# Properties predicted by machine learning

Task: estimate the ML-r2SCAN meta-GGA result for YbOsB₂ [Pnma].
Answer: interband ε2 (1.25 eV) 23.0

Task: estimate the ML-r2SCAN meta-GGA result for Cu₂MnSn [P4/mmm].
Answer: interband ε2 (1.25 eV) 33.1

Q: What does ML-r2SCAN+rVV10 give for Ca₃Bi₂Sb₂Au₄ [P2/m]?
A: The interband ε2 (1.25 eV) is 18.8.

Q: What does ML-r2SCAN meta-GGA give for Ni₅Zn₄Sn [P4/mmm]?
A: The interband ε2 (1.25 eV) is 16.9.

Task: estimate the ML-r2SCAN meta-GGA result for Yb5Al3Ge5Au2 [P3m1].
Answer: interband ε2 (1.25 eV) 14.0

Q: What does ML-r2SCAN meta-GGA give for Zr₁₂CdPtO₅ [I4mm]?
A: The interband ε2 (1.25 eV) is 29.6.

Q: What does ML-r2SCAN meta-GGA give for CaSrPd₂As₂ [P6₃/mmc]?
A: The interband ε2 (1.25 eV) is 6.1.

Task: estimate the ML-r2SCAN meta-GGA result for Hf₂IrGa [P4/mmm].
Answer: interband ε2 (1.25 eV) 30.7

Q: What does ML-r2SCAN meta-GGA give for BaSmZn3Ag5 [P-4m2]?
A: The interband ε2 (1.25 eV) is 28.7.

Task: estimate the ML-r2SCAN meta-GGA result for Ca₂Pt₇Ta₁₂ [P-6].
Answer: interband ε2 (1.25 eV) 35.4

Task: estimate the ML-r2SCAN meta-GGA result for Ti2MnZn2CuSb2 [P-4m2].
Answer: interband ε2 (1.25 eV) 23.5

Task: estimate the ML-r2SCAN meta-GGA result for Sc₂VInN [P4/mmm].
Answer: interband ε2 (1.25 eV) 18.4